According to ML-r2SCAN on a learned potential's paths, Mg migration by the vacancy mechanism in Na3AgMgTeO6 (space group P-6c2) (charge: 2, path: the easiest) has a migration energy ΔEm of 1.93 eV.